Rough figures, taken from calculations and perturbed at random.

We report the approximate PBE0 transition level (2−/4−) above Ev for Ga on Hf's site next to Y on Zr's site in HfZrO4 (Pc, an ordered alloy) (remark: Ga_Hf–Y_Zr(-4) can rearrange into a lower defect; some electrons of Ga_Hf–Y_Zr(-4) may be the host's own; the host may rearrange around Ga_Hf–Y_Zr(-4)) as about 5.69 eV.
Density functional theory with approximate PBE0 puts the donor level (+/0) above Ev for Be on B's site next to Mg on B's site in h-BN (P63/mmc) (remark: the host may rearrange around Be_B–Mg_B(+1); Be_B–Mg_B(0) has rearranged away from the named sites) at about 0.46 eV.
Based on approximate HSE, the acceptor ionization energy (0/−) for C on O's site next to Mg on Si's site in α-quartz SiO2 (P3221) is estimated at 5.3 eV.
Our approximate r²SCAN estimate of the transition level (4+/2+) above Ev for V_O–V_O in HZO (Pc, ordered arrangement of the alloy atoms) is about 3.16 eV.
The table lists the approximate r²SCAN transition level (0/2−) above Ev for P_Si–C_N in beta-silicon nitride as about 4.38 eV.
For N_C–Cl_C in 4H-silicon carbide (P6₃mc), the acceptor ionization energy (0/−) at the approximate r²SCAN level of theory is about 2.71 eV.
The approximate PBE0 acceptor ionization energy (0/−) for Zr_Y–Ca_Y in cubic yttrium oxide is 5.91 eV.
Here the double donor level (2+/+) above Ev for Zn_Al–Ge_Al in sapphire (alumina) is given by approximate PBE0 as 0.40 eV.
For the double acceptor level (−/2−) above Ev for Sn_Si–C_Si in alpha-quartz silica (P3₂21) (remark: the host may rearrange around C_Si–Sn_Si(-1); the host may rearrange around C_Si–Sn_Si(-2)), the approximate HSE value is 6.3 eV.
System: Ge on Si's site next to N on O's site in α-quartz SiO2 (P3221); functional: approximate r²SCAN; double donor level (2+/+) above Ev: about -0.74 eV.
The double acceptor level (−/2−) above Ev obtained with approximate r²SCAN for V_Mo–P_S in molybdenite (molybdenum disulfide) (P6₃/mmc) (remark: P_S–v_Mo(-1) can rearrange into a lower defect; P_S–v_Mo can rearrange into a lower defect) is about 1.17 eV.
As for V_O–Sn_Hf in monoclinic hafnium oxide (P2₁/c), the double acceptor level (−/2−) above Ev with approximate r²SCAN comes out at about 4.45 eV.
In approximate PBE0, the acceptor ionization energy (0/−) associated with V_In–Mo_In in c-indium oxide (remark: at or just beyond a band edge in HSE06) is 3.4 eV.
[approximate PBE0] The transition level (+/2−) above Ev for V_In–Sn_In in bixbyite indium oxide (Ia3̄) (remark: the host may rearrange around Sn_In–v_In(+1)) is about 2.2 eV.
